Machine-learning estimates, not calculations

- P4/mmm FeNi(101) on Fm-3m SrCl2(111): surrogate r2SCAN+rVV10 (remark: this method failed a lab check: work of separation) work of separation per unit area 0.66 J m-2
- LaVO4(010) [P2_1/c]/MgCN2(01-12) [R-3m] stack: surrogate r2SCAN+rVV10 work of separation per unit area 0.58 J m-2
- NdZn(110) [Pm-3m]/Cs2PbCl6(110) [Fm-3m] stack: surrogate r2SCAN+rVV10 (remark: this method failed a lab check: work of separation) work of separation per unit area 1.89 J m-2
- Bi(0001) on Ta3N5(011) (pseudobrookite structure): surrogate r2SCAN+rVV10 (remark: this method failed its lab check) interface separation energy 0.64 J m-2
- Fm-3m ScSb(100) on I4/mmm In(101): surrogate r2SCAN+rVV10 work of separation per unit area 0.84 J m-2
- P4/nmm ZrSiSe(001) on Cmcm ZrSi2(001): surrogate r2SCAN+rVV10 work of separation per unit area 0.87 J m-2
- Ag2BaSnS4(010) [I222]/AgCuS(010) [Cmcm] stack: surrogate r2SCAN+rVV10 work of separation per unit area 0.74 J m-2
- BaAgSb(10-12) [P6_3/mmc]/MgV2O6(001) [C2/m] stack: surrogate r2SCAN+rVV10 work of separation per unit area 1.08 J m-2
- ScPd3(110) [Pm-3m]/Ti8Se3(20-1) [C2/m] stack: surrogate r2SCAN+rVV10 work of separation per unit area 4.29 J m-2
- Cmcm LaRh(001) on Im-3m Nb(110): surrogate r2SCAN+rVV10 work of separation per unit area 2.92 J m-2
- Fm-3m LiI(110) on Imma NiFe2O4(100) [spinel (110)]: surrogate r2SCAN+rVV10 work of separation per unit area 1.14 J m-2
- ZrNi3(0001) [P6_3/mmc]/NdCd(100) [Pm-3m] stack: surrogate r2SCAN+rVV10 work of separation per unit area 3.14 J m-2
- Y3Ge4(001) [Cmcm]/PtGe(001) [Pnma] stack: surrogate r2SCAN+rVV10 work of separation per unit area 2.08 J m-2
- NbSe3(10-1) [P2_1/m]/ZrO2(100) [P4_2/nmc] stack: surrogate r2SCAN+rVV10 (remark: this method failed a lab check: work of separation) work of separation per unit area 0.4 J m-2
- WC(11-20) [P-6m2]/OsAs2(010) [Pnnm] stack: surrogate r2SCAN+rVV10 (remark: this method failed a lab check: work of separation) work of separation per unit area 3.03 J m-2
- BaNb4O6(001) [P4/mmm]/La4O4Se3(100) [Amm2] stack: surrogate r2SCAN+rVV10 (remark: this method failed a lab check: work of separation) work of separation per unit area 1.3 J m-2
- Fm-3m Co(100) on Fm-3m PbSe(110): surrogate r2SCAN+rVV10 (remark: this method failed a lab check: work of separation) work of separation per unit area 1.79 J m-2
- P4/mbm Mo3B2(201) on P-3m1 ZrTe2(0001): surrogate r2SCAN+rVV10 work of separation per unit area 1.08 J m-2
- CaMoO4(001) (scheelite structure)–Zr(0001) interface: surrogate r2SCAN+rVV10 (remark: this method failed a lab check: a work of adhesion's change between two substrates) interface separation energy 2.79 J m-2
- Sc2O2S(0001) [P6_3/mmc]/CdSe(100) [F-43m] stack: surrogate r2SCAN+rVV10 work of separation per unit area 0.4 J m-2
- PrH2(110) [Fm-3m]/MoO2(010) [P2_1/c] stack: surrogate r2SCAN+rVV10 work of separation per unit area 2.24 J m-2
- Ni(001) on In2O3(11−20) (corundum structure): surrogate r2SCAN+rVV10 (remark: this method failed a lab check: a work of adhesion's change between two substrates) interface separation energy 2.09 J m-2
- OsB2(110) (ruthenium diboride structure)–Pb(111) interface: surrogate r2SCAN+rVV10 (remark: this method has passed no lab check, and failed one on pairs that react) interface separation energy 1.49 J m-2
- Ti3AlC(100) [Pm-3m]/YbSi2(11-20) [P6/mmm] stack: surrogate r2SCAN+rVV10 work of separation per unit area 2.77 J m-2
- TaN(10-10) [P-6m2]/MnPd(110) [P4/mmm] stack: surrogate r2SCAN+rVV10 work of separation per unit area 2.37 J m-2
- Au(111) [Fm-3m]/MgSc2S4(100) [Fd-3m] stack: surrogate r2SCAN+rVV10 (remark: this method failed a lab check: work of separation) work of separation per unit area 0.84 J m-2
- In(001) [I4/mmm]/Mo5Ge3(100) [I4/mcm] stack: surrogate r2SCAN+rVV10 work of separation per unit area 1.82 J m-2
- HfSiS(001) [P4/nmm]/LaPt2(100) [Fd-3m] stack: surrogate r2SCAN+rVV10 work of separation per unit area 1.39 J m-2
- Fd-3m ZnAl2O4(110) on Fd-3m ZnCr2O4(110): surrogate r2SCAN+rVV10 work of separation per unit area 4.42 J m-2
- KBrO3(11-20) [R3m]/Au2O3(010) [Fdd2] stack: surrogate r2SCAN+rVV10 work of separation per unit area 1.18 J m-2
- R-3 NaBiO3(0001) on I41/amd ScPO4(110): surrogate r2SCAN+rVV10 work of separation per unit area 0.52 J m-2
- CoO(100) [Fm-3m]/HfSiO4(110) [I4_1/amd] stack: surrogate r2SCAN+rVV10 work of separation per unit area 1.07 J m-2